Estimated by a model fitted to DFT

α-quartz SiO2 in P3221, Cd on Si's site next to Mg on Si's site / ML-estimated DFT-HSE06 (remark: shallow levels aren't counted) / (−/2−) level's depth below the conduction band minimum: 4.19 eV